Estimates from a network trained on simulations:

According to ML-r2SCAN, the (100) surface of monoclinic La4Co2Y5 (space group C2/m, no. 12) has a surface energy of 0.75 J/m2.